| formula | symmetry | case | theory | result |
|---|---|---|---|---|
| Ca<sub>2</sub>N<sub>3</sub>Ta | P-1, No. 2 | - | ML-DFT (r2SCAN) | m<sub>h</sub>* (DOS) 4 mₑ |
| Ac<sub>2</sub>H<sub>2</sub>La<sub>2</sub>S<sub>6</sub>Zn | Pnma, No. 62 | - | ML-r2SCAN shifted to the HSE06 gap | long-wavelength refractive index 2.5 |
| Mg2ZrSiP4 | I4/m | at 300 K | ML-DFT (r2SCAN) | κ<sub>ph</sub> ∥ c 8 W m-1 K-1 |
| MnNi2Pd | P4/mmm | - | ML-DFT (r2SCAN) | ratio of bulk modulus to shear modulus 2.1 |